Machine-learning estimates, not calculations

Be on Sn's site next to Mo on Sn's site in rutile SnO2 [P42/mnm] was studied in ML-estimated HSE06, where its complex binding energy (neutral defects, energy released on pairing) equals 4.44 eV.
Within ML-HSE06, Lu on La's site next to Si on La's site in hexagonal La2O3 [P-3m1] (remark: shallow levels aren't counted) is found to have a (2+/+) thermodynamic transition level above the valence band edge of 0.57 eV.
Interstitial Co diffusion in Si2N2O [Cmc2_1] (orthorhombic, -1 charge state) was studied in ML-predicted HSE06, where its migration barrier equals 0.65 eV.
A defect pair of a Te-on-O substitution and a P-on-Al substitution in alpha-Al2O3 was studied in ML-HSE06 (remark: shallow levels aren't counted), where its (-/2-) thermodynamic transition level above the valence band edge equals 6.02 eV.
A defect pair of a Cl interstitial and a Be-on-Y substitution in cubic Y2O3 [Ia-3] was studied in surrogate HSE06, where its complex binding energy ((Be_Y–Cl_i)⁻ from Be_Y⁻ + Cl_i⁰, energy released on pairing) equals 0.95 eV.
A defect pair of a Fe-on-Al substitution and a B-on-Al substitution in wurtzite AlN was studied in ML-HSE06 (remark: shallow levels aren't counted), where its (+/0) thermodynamic transition level above the valence band edge equals 0.71 eV.
Within ML-estimated HSE06, a defect pair of a Ga antisite on the As site and a F-on-As substitution in cubic GaAs is found to have a complex binding energy ((F_As–Ga_As)⁺ from F_As²⁺ + Ga_As⁻, energy released on pairing) of 0.94 eV.
Within ML-estimated HSE06, interstitial Zr diffusion in Si3N4 [P6_3/m] (β-phase, +1 charge state) is found to have a migration barrier of 0.94 eV.
Within surrogate HSE06, a defect pair of a Te-on-Si substitution and an As-on-Si substitution in 4H-SiC [P6_3mc] is found to have a complex binding energy (neutral defects, energy released on pairing) of 0.21 eV.
Interstitial Hf diffusion in BAs [F-43m] (zinc-blende, +4 charge state) was studied in ML-predicted r2SCAN, where its migration barrier equals 2.69 eV.
A defect pair of the Hf vacancy and a N-on-O substitution in HfO2 [Pca2_1] was studied in ML-estimated HSE06, where its complex binding energy ((N_O–V_Hf)³⁻ from N_O⁻ + V_Hf²⁻, energy released on pairing) equals 1.45 eV.
Within surrogate r2SCAN, interstitial vanadium diffusion in ZnO [P6_3mc] (wurtzite, +4 charge state) is found to have a migration barrier of 1.38 eV.
Within ML-HSE06, a defect pair of a Cl interstitial and a La-on-Ga substitution in monoclinic Ga2O3 (remark: shallow levels aren't counted) is found to have a (2+/+) thermodynamic transition level above the valence band edge of 0.34 eV.
A defect pair of a Si-on-O substitution and a Hf-on-Zr substitution in monoclinic ZrO2 was studied in ML-predicted HSE06 (remark: shallow levels aren't counted), where its (6+/4+) thermodynamic transition level above the valence band edge equals 2.37 eV.
A defect pair of a Mn interstitial and Zn at a substitutional site in diamond cubic Si [Fd-3m] was studied in ML-estimated HSE06, where its complex binding energy (Fermi energy at mid-gap, energy released on pairing) equals 2.01 eV.
Within ML-estimated HSE06, Fe migration by the interstitial mechanism in ZnSe [F-43m] (zinc-blende, charge +1) is found to have a migration barrier of 0.33 eV.